Estimates, from a fitted model

# ML-estimated energy gap [eV]; ML-estimated melting point T_m [K]; ML-estimated volume per atom V₀ [Å³ per atom]; ML-estimated incompressibility [GPa]; ML-estimated Debye temperature θ_D [K]
MoS0.62Se1.38: 1.6 1464 19.36 51 274
Cu0.665Ga0.635Ge0.3492Pd0.0108S2: 2.3 1227 19.71 63 320
CsPtSe$_{4}$: 1.3 981 29.4 20.3 144
Al(ClO$_{3}$)$_{3}$: 7.4 444 14.04 22.2 312
Ba$_{2}$Al$_{2}$SiO$_{7}$: 6.4 1898 14.81 95 440
RbPPb$_{0.85}$Ba$_{0.15}$O$_{4}$: 4.3 1155 16.73 35.1 251
K$_{0.8}$Rb$_{0.2}$YS$_{2}$: 3.9 1842 26.0 46.0 315
Ga$_{2}$Se$_{0.75}$S$_{2.25}$: 2.9 1330 22.5 44.8 285
LiCuBr$_{0.15}$Cl$_{2.85}$: 2.3 599 20.3 19.2 214
NdIO: 4.5 1691 25.3 39.0 203
CsTlPdCl$_{6}$: 1.8 645 29.2 14.1 127
Y4Hf3O11.95Te0.05 [P-1]: 5.2 2683 13.06 169 480
V$_{1.7}$Mo$_{0.3}$O$_{3}$: 0.36 2016 10.10 200 580
Ce$_{0.9}$Sm$_{0.1}$O$_{1.9}$ [Fm$\bar{3}$m]: 3.2 2717 13.51 196 448
ZrTl2W2Se7: 0.74 1257 25.1 35.5 161
LaFeS$_{3}$ [Pnma]: 0.56 1531 20.5 75 296
CsSn$_{0.09}$Ge$_{0.91}$Br$_{3}$: 2.4 691 36.2 14.1 141
Mo$_{0.5}$W$_{0.5}$O$_{3}$: 2.6 1352 13.76 71 367
Lu2Eu4Te13Al4: 1.3 1325 32.8 31.1 166
Ca1.51Eu0.001MgSi1.489O6 [C2/c]: 7.1 1851 12.22 110 606
N$_{1.9}$S$_{0.1}$: 5.5 152 16.76 5.8 156
Ba$_{2}$GeO$_{4}$: 5.1 1880 17.03 74 315
K$_{2}$ZrTeO$_{6}$: 3.7 1942 13.11 149 595
YbVS4 [I41/acd]: 1.2 1408 21.2 59 263
Y(AgSe)$_{3}$: 1.1 1284 23.0 55 191
AsO$_{2}$F: 4.8 566 12.63 28.2 318
La$_{3}$GaSe$_{6}$: 1.7 1589 26.9 61 234
Al$_{1.2}$In$_{0.8}$Se$_{3}$: 2.5 1247 26.3 36.1 225
Sn3GeS5: 1.7 877 24.8 23.2 217
Gd$_{3}$BTeO$_{9}$: 4.4 1820 12.35 142 397
Cd$_{3}$As$_{0.9}$P$_{1.1}$ [P4$_{2}$/nmc]: 0.25 1054 23.9 60 207
Ba$_{2}$FeSbO$_{6}$: 2.1 1943 13.40 159 453